{"formula": "amorphous boron strontium zirconium oxide (B₀.₅Sr₀.₃₈Zr₀.₁₂O₁.₃₇)", "xc": "ML-r²SCAN+rVV10", "remark": "a learned potential made the glass", "Young's modulus [GPa]": 58}
{"formula": "SrZnOTe", "sg": "P63mc", "xc": "ML-r2SCAN", "high-frequency relative permittivity": 5.45}